Values estimated by a neural network for real and hypothetical materials (not calculations)

According to ML-r2SCAN+rVV10 and r2SCAN, InGeSe3 (No. 12) has an electron Frohlich coupling of 0.51.